Neural-network predictions for materials that may not exist (not calculations).

Calculations on monoclinic Al₄SrO₇ [C2/c, monoclinic] with ML-r²SCAN+rVV10 yield a hole effective mass mp* of 2.2 m_0.
With ML-r2SCAN, we obtain for K2NHCr2O7 [P21/c] a hole effective mass mp* of 27 m_0.
Calculations on tetragonal Sr₂KCsSb₂ [P4mm, tetragonal] with ML-r²SCAN+rVV10 yield a hole effective mass mp* of 2.4 m_0.
With ML-r²SCAN+rVV10, we obtain for Ba2Mg2Ge11Se16 [Cc] a hole effective mass mp* of 1.4 m_0.
With ML-r²SCAN+rVV10, we obtain for monoclinic RbAsSe₂ [C2/c, monoclinic] a hole effective mass mp* of 2.2 m_0.
With ML-r²SCAN+rVV10, we obtain for trigonal BiTlMn₂Pu₂Cl₁₂ [P-31c, trigonal] a hole effective mass mp* of 38 m_0.
With ML-r2SCAN, we obtain for triclinic WLaO₄Br [P-1, triclinic] a hole effective mass mp* of 1.3 m_0.
Calculations on monoclinic C₆H₅Ag₂BrO₅S [P2₁/c, monoclinic] with ML-r²SCAN+rVV10 yield a hole effective mass mp* of 3 m_0.
With ML-r2SCAN, we obtain for monoclinic ULa₂Ba₃N₆ [C2/m, monoclinic] a hole effective mass mp* of 0.9 m_0.
Calculations on rhombohedral Sn₂Ru₃Ta₂ [R3m, rhombohedral] with ML-r2SCAN yield a hole effective mass mp* of 0.7 m_0.
Calculations on orthorhombic RhSnMgK₃Se₆ [P2₁2₁2₁, orthorhombic] with ML-r²SCAN+rVV10 yield a hole effective mass mp* of 2.7 m_0.
Calculations on CoF2 [P42/mnm] with ML-r2SCAN yield a hole effective mass mp* of 12 m_0.
With ML-r²SCAN+rVV10, we obtain for orthorhombic MgIBr [Ima2, orthorhombic] a hole effective mass mp* of 1.8 m_0.
Calculations on orthorhombic InSmBa₂Se₅ [Cmc2₁, orthorhombic] with ML-r²SCAN+rVV10 yield a hole effective mass mp* of 1.0 m_0.
Calculations on monoclinic H₆C₅N₇Cl [P2₁, monoclinic] with ML-r²SCAN+rVV10 yield a hole effective mass mp* of 8 m_0.
Calculations on Ag3RuI3Br3 [F-43m] with ML-r²SCAN+rVV10 yield a hole effective mass mp* of 1.9 m_0.
Calculations on CaZn2As2N4 [Imm2] with ML-r2SCAN yield a hole effective mass mp* of 0.8 m_0.
Calculations on hexagonal Sr₃Te₂O₉ [P6₃/mmc, hexagonal] with ML-r2SCAN yield a hole effective mass mp* of 2.2 m_0.
With ML-r²SCAN+rVV10, we obtain for monoclinic Th₂CeBa₃P₆ [C2/m, monoclinic] a hole effective mass mp* of 0.8 m_0.
Calculations on Te2SeO9 [P-3c1] with ML-r²SCAN+rVV10 yield a hole effective mass mp* of 4 m_0.
Calculations on cubic MnCd₃S₄ [P-43m, cubic] with ML-r²SCAN+rVV10 yield a hole effective mass mp* of 1.4 m_0.
Calculations on monoclinic TaCuBi₂O₆ [P2₁/c, monoclinic] with ML-r2SCAN yield a hole effective mass mp* of 4 m_0.
With ML-r²SCAN+rVV10, we obtain for CH4YNaO7P2 [P21/c] a hole effective mass mp* of 14 m_0.
With ML-r2SCAN, we obtain for Ca2OF2 [I41/amd] a hole effective mass mp* of 3.1 m_0.